Wherever a method is named below, the value is a machine-learned estimate of what it would give, not a calculation or measurement. Some random noise has been added.

The surrogate DFT (r2SCAN) functional places the solute segregation energy (energy with the dopant at its preferred interface site less that with it in the semiconductor) for an interface between La2Ni3 (relaxed from COD 1540869) and Si (001) containing one Nb atom in an interstitial position (remark: an idealized interface) at -1.7 eV.
With exchange and correlation described by surrogate r2SCAN+rVV10, the work of separation for CuAu (101) on WO3 (001) with 11.1 N atoms per square nanometre where the two meet (remark: this method failed a lab check: a work of adhesion's change between two substrates) is about 0.4 J/m^2.
According to surrogate DFT (r2SCAN), the segregation energy (energy change on moving the dopant from inside the semiconductor to its most stable interface site) for substitutional S at an interface site in the Pt3In/Si (110) stack (remark: an idealized interface) equals -1.93 eV.
With exchange and correlation described by surrogate DFT (r2SCAN), the bulk-to-interface transfer energy (dopant energy at the best interface site minus that in the semiconductor) for an interface between V3Ge and Si (110) containing one P atom in place of a host Si atom (remark: an idealized interface) is -1.63 eV.
Turning to a complex of the Cu-on-Te substitution and a single Li atom replacing Te at nearest-neighbour separation in single-layer MoTe2, the surrogate hybrid DFT (HSE06) defect binding energy (pair and separate parts all uncharged, positive means bound) amounts to 0.78 eV.
The complex binding energy (neutral pair from neutral constituents, isolated defects minus complex) obtained with surrogate hybrid DFT (HSE06) for Ca on Ga's site next to Ge on Ga's site in CuAu-I ordered InGaAs2 (P-4m2, an ordered alloy) is 1.1 eV.
Within the surrogate DFT (r2SCAN) approximation, the relaxed separation work (lower of the values for leaving the impurity on the film or on the substrate) for NiAl (110)/Ta-terminated Ta2B (001) with Cl at a dose of 3.7e14 cm^-2 between film and substrate (remark: not checked against measurements) takes the value about 0.5 J/m^2.
The short answer is that the surrogate hybrid DFT (HSE06) binding energy (neutral defects, > 0 is attractive) for the Li–Co complex (Li(i)–Co(i)) in zinc-blende Si0.5Ge0.5 (F-43m, ordered alloy structure) is 0.8 eV.
With surrogate DFT (r2SCAN), the interface segregation energy (referenced to the dopant inside the semiconductor, negative if the best interface site attracts it) for one Ru atom in an interstitial position at the SiGe (110) face beneath a layer of LaZn (relaxed from COD 9008827) (remark: an idealized interface) is -2.2 eV.
